Approximate values: calculated results with some random noise added.

In approximate r²SCAN with hybrid band edges, the hole barrier associated with GaN with an amorphous Mg₀.₈Si₀.₂O₁.₂ overlayer (remark: a learned potential made the glass) is about 1.63 eV.
In this work, the hole barrier for a crystalline Nb₃WC₄ gate electrode on amorphous ZrO₂, with 7 O/nm² at the interface (remark: a learned potential made the glass; doubtful) at the approximate r²SCAN with HSE06 band edges level is 3.87 eV.
Density functional theory with approximate r²SCAN with HSE06 band edges puts the hole barrier for Mo₃Si in contact with O-terminated diamond (001) (remark: this method failed its lab check) at 2.2 eV.
When YNi3 on InAlP2(001) (remark: this method failed its lab check) is treated with approximate r²SCAN with HSE06 band edges, the hole barrier is 1.62 eV.
The hole barrier obtained with approximate r²SCAN with HSE06 band edges for a crystalline Ta₃WC₄ gate electrode on amorphous Al₂O₃, with 4.5 O/nm² at the interface (remark: a learned potential made the glass; doubtful) is 2.61 eV.
The approximate r²SCAN+rVV10 with HSE06 band edges hole barrier for I4/m Hf5Te4(100) on R-3 ZnTiO3(10-14) (remark: this method failed a lab check: a barrier's change between two metals on one substrate) is 3.7 eV.
In the case of CuGa₂ in contact with Si (111) (remark: this method failed its lab check), the hole barrier from approximate r²SCAN with HSE06 band edges is about 0.91 eV.
Next is a crystalline HfMoN₂ gate electrode on amorphous HfO₂, with 2 O/nm² at the interface (remark: a learned potential made the glass; doubtful), where approximate r²SCAN with HSE06 band edges puts the hole barrier at about 3.65 eV.
System: LaTi on amorphous HfSiO4 (remark: a learned potential made the glass; doubtful); functional: approximate r²SCAN with HSE06 band edges; hole barrier: 5.4 eV.
Using approximate r²SCAN with HSE06 band edges, we find that the hole barrier for ZrVSi in contact with 4H-SiC (0001̄) (remark: this method failed its lab check) is about 1.36 eV.
We report the approximate r²SCAN with hybrid band edges hole barrier for amorphous Ti0.8Ca0.2O1.8 on GaN (remark: a learned potential made the glass) as 1.1 eV.
For PdAs₂ in contact with AlGaN₂ (0001̄) (remark: this method failed its lab check), the hole barrier expected from approximate r²SCAN with HSE06 band edges is about 0.86 eV.
The short answer is that the approximate r²SCAN with HSE06 band edges hole barrier for a crystalline HfTiN₂ gate electrode on amorphous Al₂O₃, with 7 O/nm² at the interface (remark: a learned potential made the glass; doubtful) is 2.34 eV.
For a system consisting of Pnma HfSi(001) on P-3m1 CaCd2As2(0001) (remark: this method failed a lab check: a barrier's change between two metals on one substrate), the approximate r²SCAN+rVV10 with HSE06 band edges hole barrier is 0.48 eV.
Modelling Be4B on ZnTe(110) (remark: this method failed its lab check) with approximate r²SCAN with HSE06 band edges, one finds that the hole barrier is 1.72 eV.
